Learned estimates of DFT results for possibly hypothetical materials (not simulated directly).

compound, symmetry, functional, long-wavelength birefringence
Bi2InS4I, C2/m, ML-r2SCAN+rVV10 shifted to the HSE06 gap, 0.219
Ba3Ni2O6, P-1, ML-r2SCAN+U shifted to the HSE06 gap, 0.206
C16H16F4S, P-1, ML-r2SCAN+rVV10 shifted to the HSE06 gap, 0.262
Rb₂Ge₂Se₅, "C2/c, #15", ML-r2SCAN+rVV10 shifted to the HSE06 gap, 0.070
Be2Al2Cd2CuNiTe8, I-4, ML-r2SCAN+rVV10 shifted to the HSE06 gap, 0.077
CsRbCuCl5, P21212, ML-r2SCAN shifted to the HSE06 gap, 0.30
Rb₂UNp₂S₆, "C2/m, #12", ML-r2SCAN+rVV10 shifted to the HSE06 gap, 0.44
Na₄Ga₄O₁₁, "Cmmm, #65", ML-r2SCAN+U shifted to the HSE06 gap, 0.072
Li₃Mg₈TlF₂₀, "P2₁2₁2₁, #19", ML-r2SCAN shifted to the HSE06 gap, 0.0053
LiRhS₂, "P-3m1, #164", ML-r2SCAN shifted to the HSE06 gap, 0.48
Ag₂PtS₂, "Immm, #71", ML-r2SCAN shifted to the HSE06 gap, 0.44
AgBiCu₂F₈, "I422, #97", ML-r2SCAN shifted to the HSE06 gap, 0.029
Na₂YSbSe₄, "P2/m, #10", ML-r2SCAN+rVV10 shifted to the HSE06 gap, 0.33
BPH₃C₅F₉, "P-31m, #162", ML-r2SCAN+rVV10 shifted to the HSE06 gap, 0.132
In₂Fe₈O₁₅, "P4₂/mnm, #136", ML-r2SCAN shifted to the HSE06 gap + spin-orbit coupling, 0.042
Rb₃LaYPuSe₆, "P2₁, #4", ML-r2SCAN+rVV10 shifted to the HSE06 gap, 0.107
As₂In₄Se₉, "P-3c1, #165", ML-r2SCAN shifted to the HSE06 gap + spin-orbit coupling, 0.078
Sr₂MgBr₆, "P2₁/c, #14", ML-r2SCAN+rVV10 shifted to the HSE06 gap, 0.0131
NiNb₂Te₂O₁₀, "P-1, #2", ML-r2SCAN+U shifted to the HSE06 gap, 0.153
Ca4In(SH)S5, R-3m, ML-r2SCAN shifted to the HSE06 gap, 0.0198
C₂H₆CdCl₂N₁₀, "P2₁/c, #14", ML-r2SCAN+rVV10 shifted to the HSE06 gap, 0.228
Cs2NaCrH6, P21, ML-r2SCAN shifted to the HSE06 gap, 0.0071
IH₄Cu(HSeO₃)₂Cl, "Pnma, #62", ML-r2SCAN shifted to the HSE06 gap, 0.114
LiTa₂F₁₂, "P-1, #2", ML-r2SCAN+rVV10 shifted to the HSE06 gap, 0.069
K₁₀Na₃LiU₁₁W₂O₄₆, "C2, #5", ML-r2SCAN shifted to the HSE06 gap, 0.0217
HgH9C6BrF2, Cc, ML-r2SCAN+rVV10 shifted to the HSE06 gap, 0.144
BaSiN₂, "Pna2₁, #33", ML-r2SCAN shifted to the HSE06 gap, 0.036
SbAsTe₂Se, "R3m, #160", ML-r2SCAN+rVV10 shifted to the HSE06 gap, 0.62
Li₂YLaTe₄, "P2/m, #10", ML-r2SCAN+rVV10 shifted to the HSE06 gap, 0.128
NaCuCeCl₆, "P2₁/c, #14", ML-r2SCAN+rVV10 shifted to the HSE06 gap, 0.255
GdI₂At, "C2, #5", ML-r2SCAN+rVV10 shifted to the HSE06 gap, 0.053
KAg₂TaO₄, "P-1, #2", ML-r2SCAN shifted to the HSE06 gap, 0.055